Estimated by a model fitted to DFT

Cr(110) on YTaO4(−111) (M′-fergusonite structure)
functional: ML-estimated r²SCAN+rVV10
remark: this method failed a lab check: a work of adhesion's change between two substrates
work of separation: 1.69 J/m^2